| formula | symmetry | case | theory | formation energy [eV] |
|---|---|---|---|---|
| GaCa2RaO4F | I4/mcm | neutral Ra-site vacancy, at the Ra-rich extreme | ML-DFT-r2SCAN | 8.90 |
| Tb2FeSi2 | C2/m | neutral Fe vacancy, Fe-rich | ML-DFT-r2SCAN | 1.03 |
| Ta-Rh-Ga compound TaRhGa | P-62m | neutral Ta-site vacancy, at the Ta-rich extreme | ML-DFT-r2SCAN | 2.17 |
| lead manganese oxide Pb2Mn2O5 | Pnma | neutral O-site vacancy, at the O-rich extreme | ML-DFT-r2SCAN | 2.92 |